In place of calculations or measurements, all entries below give a machine-learned model's estimate of what the named method would yield. Some random noise has been added.

The estimated DFT-r2SCAN result for the best-site segregation energy of Se occupying one Si site at the buried interface of YAs (rock salt)-covered Si(001) (remark: an idealized interface) is about -3.1 eV.
System: an extra Ru atom between lattice sites at the boundary between SiGe(001) and a film of Sr5Si3 (remark: an idealized interface); functional: estimated DFT-r2SCAN; segregation energy (energy change on moving the dopant from inside the semiconductor to its most stable interface site): about -1.1 eV.
The short answer is that the estimated DFT-r2SCAN segregation energy (best interface site versus semiconductor bulk, negative values favour pile-up) for the Cr_i defect where amorphous Ta0.7Ga0.3O2.2 meets Si(001) (remark: an idealized interface; a learned potential made the glass) is -0.3 eV.
The table lists the estimated DFT-r2SCAN energy of segregation (dopant at the optimal interface site minus dopant in the semiconductor) for As on the Si sublattice placed at the Ir2Si-on-Si(111) interface (remark: an idealized interface) as -1.2 eV.
For the segregation energy (final minus initial energy as the dopant leaves the semiconductor interior for the best interface site) for interstitial W at the amorphous Zn0.7Zr0.3O1.3/Si(001) interface (remark: an idealized interface; a learned potential made the glass), the estimated DFT-r2SCAN value is -0.1 eV.
Turning to Sb on the Ge sublattice sitting between the Mo3Ge (A15) film and the Ge(001) surface (remark: an idealized interface), the estimated DFT-r2SCAN energy of segregation (dopant at the optimal interface site minus dopant in the semiconductor) amounts to about -1.17 eV.
For the energy of segregation (dopant at the optimal interface site minus dopant in the semiconductor) of substitutional B on the Si site at the interface of Lu (hcp) on SiGe(001) (remark: an idealized interface), estimated DFT-r2SCAN yields about -0.4 eV.
The estimated DFT-r2SCAN solute segregation energy (energy with the dopant at its preferred interface site less that with it in the semiconductor) for a substitutional Al atom located at the Si(111)/NbNi3 boundary (remark: an idealized interface) is -1.1 eV.
If you need the interface segregation energy for Zr2Cu (relaxed from COD 1524981) on Si(111) with the Pd_i defect at the interface (remark: an idealized interface), estimated DFT-r2SCAN gives about -1.5 eV.
For Au at an interstitial site placed at the CoSi2 (fluorite type)-on-SiGe(110) interface (remark: an idealized interface), the interfacial segregation energy expected from estimated DFT-r2SCAN is -1.6 eV.
